Estimates from a network trained on simulations for known or invented materials.

compound & theory & remark & result \\
\hline
amorphous Pr0.9Si0.1O1.55 on GaN & ML-r²SCAN with hybrid band edges & a learned potential made the glass; this method failed a lab check; 4f levels left out & conduction-edge offset (Pr0.9Si0.1O1.55 relative to GaN) 1.8 eV \\
GaN with an a-Ta0.7B0.3O2.2 overlayer & ML-r²SCAN with hybrid band edges & a learned potential made the glass; this method failed a lab check & conduction-edge offset (Ta0.7B0.3O2.2 relative to GaN) 1.4 eV \\
GaN with an a-Al0.9Y0.1O1.5 overlayer & ML-r²SCAN with hybrid band edges & a learned potential made the glass; this method failed a lab check & conduction-edge offset (Al0.9Y0.1O1.5 relative to GaN) 2.4 eV \\
single-layer MoS2 with an a-Ga0.8La0.2O1.5 overlayer & ML-r²SCAN with hybrid band edges & a learned potential made the glass; this method failed a lab check & conduction-edge offset (Ga0.8La0.2O1.5 relative to MoS2) 1.2 eV \\